Sn2GeN4 in Fd-3m by ML-r2SCAN -> ion-clamped dielectric constant (r²SCAN) 7.00
cubic Hf1 Mo1 Rh1 Ti1 in Fm-3m, no. 225, (331) face by ML-PBEsol -> surface energy 2.62 J/m²